Machine-learning estimates, not calculations

We ran ML-predicted r2SCAN+rVV10 on Zr₅Si₃(101̄0) deposited on Ag₂SO₄(011) (remark: this method failed a lab check: work of separation) and found that its work of separation is 2.8 J/m². When tetragonal YSi₂(001) deposited on LaCuOSe(102) is calculated with ML-predicted r2SCAN+rVV10 (remark: this method failed a lab check: work of separation), the work of separation is 1.33 J/m². We ran ML-predicted r2SCAN+rVV10 on F-43m InSb(110) on Pnma Ca3SiO(001) and found that its work of separation is 1.32 J/m². We ran ML-predicted r2SCAN+rVV10 on Pm-3m Ni3Si(110) on Pm-3m YPd3(100) and found that its work of separation is 3.61 J/m². When NdHg(110) deposited on MnIr(110) is calculated with ML-predicted r2SCAN+rVV10, the work of separation is 2.93 J/m². When Ga(111) deposited on hexagonal NbN(101̄0) is calculated with ML-predicted r2SCAN+rVV10, the work of separation is 1.59 J/m². We ran ML-predicted r2SCAN+rVV10 on cubic TaN(100) deposited on TaB₂(0001) and found that its work of separation is 3.91 J/m². When RuP₂(101) deposited on ZrOS(100) is calculated with ML-predicted r2SCAN+rVV10, the work of separation is 1.96 J/m². When Mo(110) on top of Mo-terminated Mo₃Si(001) is calculated with ML-predicted r2SCAN+rVV10 (remark: this method has passed no lab check, and failed one on pairs that react), the work of separation is 4.53 J/m². We ran ML-predicted r2SCAN+rVV10 on NdZn(110) deposited on FeAs₂(010) (remark: this method failed a lab check: work of separation) and found that its work of separation is 2.08 J/m². We ran ML-predicted r2SCAN+rVV10 on Fd-3m Si(100) on I-42d ZnSnP2(100) and found that its work of separation is 1.55 J/m². When Ba₂ZnSb₂(110) deposited on TiO₂(110) (P4₂/mnm) is calculated with ML-predicted r2SCAN+rVV10, the work of separation is 0.78 J/m².